Estimated by a model fitted to DFT

When cubic FeNi₃(110) deposited on monoclinic TaS₃(10-1) is calculated with ML-predicted r²SCAN+rVV10, the W_sep is 2.33 J/m².
We ran ML-predicted r²SCAN+rVV10 on orthorhombic Zr₂Se(100) deposited on cubic YbHg(110) and found that its W_sep is 1.77 J/m².
When AgMg(110) on Ta-ended Ta2B(001) (CuAl2 structure) is calculated with ML-predicted r²SCAN+rVV10 (remark: this method has passed no lab check, and failed one on pairs that react), the W_sep is 2.81 J/m².
When Fm-3m VN(100) on R-3c TeO3(11-20) is calculated with ML-predicted r²SCAN+rVV10 (remark: this method failed a lab check: work of separation), the W_sep is 4.32 J/m².
We ran ML-predicted r²SCAN+rVV10 on P4/mmm NbIr(110) on Pm-3m LaSn3(110) and found that its W_sep is 2.95 J/m².
We ran ML-predicted r²SCAN+rVV10 on tetragonal W₅Si₃(110) deposited on hexagonal Zr₅Ge₃(10-10) and found that its W_sep is 3.92 J/m².
When monoclinic TaSe₃(10-2) deposited on monoclinic TaS₃(10-2) is calculated with ML-predicted r²SCAN+rVV10, the W_sep is 0.37 J/m².
We ran ML-predicted r²SCAN+rVV10 on CsCl-type LiTl(110) deposited on antifluorite Ir₂P(111) and found that its W_sep is 2.41 J/m².
We ran ML-predicted r²SCAN+rVV10 on P42/mnm MnF2(100) on Pnma YScO3(001) and found that its W_sep is 1.77 J/m².
We ran ML-predicted r²SCAN+rVV10 on P6/mmm ZrB2(0001) on F-43m ZnSe(111)A (remark: this method failed a lab check: work of separation) and found that its W_sep is 2.14 J/m².
We ran ML-predicted r²SCAN+rVV10 on hexagonal Zr(10-11) deposited on tetragonal Ta₂B(001) and found that its W_sep is 4.33 J/m².
We ran ML-predicted r²SCAN+rVV10 on Fm-3m NbN(100) on Pca21 PtGeSe(010) (remark: this method failed a lab check: work of separation) and found that its W_sep is 1.64 J/m².
When hexagonal Hf₅Si₃(0001) deposited on trigonal MgBe₂N₂(0001) is calculated with ML-predicted r²SCAN+rVV10 (remark: this method failed a lab check: work of separation), the W_sep is 1.74 J/m².
When anti-ThCr2Si2-type Gd₂BiO₂(001) deposited on fcc Pt(111) is calculated with ML-predicted r²SCAN+rVV10, the W_sep is 3.99 J/m².
When Chevrel-phase Mo₃Te₄(10-11) deposited on kagome CoSn(20-21) is calculated with ML-predicted r²SCAN+rVV10, the W_sep is 1.08 J/m².
We ran ML-predicted r²SCAN+rVV10 on FeB-type ZrGe(010) deposited on tetragonal HfO₂(001) (remark: this method failed a lab check: work of separation) and found that its W_sep is 1.82 J/m².